## Y$_{2}$O$_{2}$(O$_{2}$) (#12)
ML-r2SCAN results
low-frequency dielectric constant: 11.5

## La$_{2}$MgZnSe$_{5}$ (#36)
ML-r2SCAN and HSE06 results
low-frequency dielectric constant: 19.1

## Y3TaS7 (R3m)
ML-r2SCAN results
low-frequency dielectric constant: 23.0

## AgInSeS (#9)
ML-r2SCAN and r2SCAN+rVV10 results
low-frequency dielectric constant: 10.4

## PaGeV$_{2}$O$_{8}$ (#35)
ML-r2SCAN+U, with HSE06's ε∞ results
low-frequency dielectric constant: 26.0

## DyVO$_{4}$ (#143)
ML-r2SCAN results
low-frequency dielectric constant: 14.6

## SrMoGe$_{2}$O$_{6}$ (#15)
ML-r2SCAN+U and HSE06 results
low-frequency dielectric constant: 10.4

## K$_{6}$Sn$_{3}$As$_{5}$ (#59)
ML-r2SCAN and r2SCAN+rVV10 results
low-frequency dielectric constant: 11.2

## Mg3FeO4 (C2/m)
ML-r2SCAN+U and HSE06 results
low-frequency dielectric constant: 11.3

## YMnInS$_{3}$ (#63)
ML-r2SCAN results
low-frequency dielectric constant: 27.2

## LaFeO$_{3}$ (#62)
ML-r2SCAN+U and HSE06 results
low-frequency dielectric constant: 31.6

## MgMnP4O12 (C2/c)
ML-r2SCAN+U and HSE06 results
low-frequency dielectric constant: 5.78

## Ta$_{29}$AsN$_{50}$ (#36)
ML-r2SCAN results
low-frequency dielectric constant: 36.6

## BaV$_{2}$O$_{6}$ (#12)
ML-r2SCAN results
low-frequency dielectric constant: 13.0

## Cs$_{2}$MgCd(CN)$_{6}$ (#225)
ML-r2SCAN results
low-frequency dielectric constant: 6.12

## CaMoO$_{4}$ (#12)
ML-r2SCAN results
low-frequency dielectric constant: 6.45

## Na$_{5}$InP$_{6}$O$_{18}$ (#1)
ML-r2SCAN, with HSE06's ε∞ results
low-frequency dielectric constant: 7.4

## Ca(BrO$_{3}$)$_{2}$·H$_{2}$O (#14)
ML-r2SCAN0 results
low-frequency dielectric constant: 5.99

## Sc2HfO5 (Pnma)
ML-HSE06 results
low-frequency dielectric constant: 32.3

## Ca$_{3}$Zn(SeO$_{3}$)$_{4}$ (#88)
ML-r2SCAN results
low-frequency dielectric constant: 8.7

## Ca2ZnCoC4O12 (P2)
ML-r2SCAN+U, with HSE06's ε∞ results
low-frequency dielectric constant: 8.7

## C5H4CdN2O5 (P21/c)
ML-r2SCAN results
low-frequency dielectric constant: 5.33

## Mn$_{3}$Al$_{2}$Ga$_{6}$SiO$_{20}$ (#5)
ML-r2SCAN0 results
low-frequency dielectric constant: 11.1

## Nb4WO13 (P1)
ML-HSE06 results
low-frequency dielectric constant: 34.5

## Sr$_{3}$La$_{4}$O$_{9}$ (#146)
ML-r2SCAN results
low-frequency dielectric constant: 22.6

## CaHfSiF$_{2}$ (#156)
ML-r2SCAN results
low-frequency dielectric constant: 32.5

## Rb$_{3}$Al$_{7}$Cd$_{6}$Te$_{18}$ (#155)
ML-r2SCAN+rVV10 results
low-frequency dielectric constant: 9.8

## Ni$_{2}$GeO$_{4}$ (#90)
ML-r2SCAN results
low-frequency dielectric constant: 9.3

## Sr$_{3}$HfV$_{2}$O$_{9}$ (#5)
ML-r2SCAN+U and HSE06 results
low-frequency dielectric constant: 54.7

## Li$_{9}$Mg$_{2}$Sc$_{2}$BiTe$_{2}$O$_{18}$ (#2)
ML-r2SCAN results
low-frequency dielectric constant: 17.9

## BaZn3O4 (P21)
ML-r2SCAN results
low-frequency dielectric constant: 12.6

## Ca2Mg2HgRh2S8 (Cm)
ML-r2SCAN results
low-frequency dielectric constant: 17.6